Estimates, from a fitted model

# ML-estimated unit-cell parameter a [nm]
Gd3Co29Ge4B10 (space group P4/nmm): 1.104
K3MgF5 (space group P4/ncc): 0.688
Na3Al2 (space group P42/mnm): 0.784
Re0.05W0.95 (space group Im-3m): 0.3773
Ti5.096Si2.712Al0.048Ru0.144 (space group P63/mcm): 0.755
MgInAg2 (space group Fm-3m): 0.670
Ni12Bi7Pd2 (space group P63/m): 0.774
Eu2FeH6 (space group Fm-3m): 0.635
Na6Al16Au7 (space group Fm-3m): 0.649
NdGeGa (space group I41md): 0.4211
CsFeIrF6 (space group Fd-3m): 1.061
Ba4KSb3O12 (space group Im-3m): 0.779
Sr2LiCN2Cl3 (space group Fd-3m): 0.947
K2Li18Al17 (space group P31m): 0.921
LiFe4P12 (space group Im-3): 0.748
Y2P2O7 (space group Fd-3m): 0.919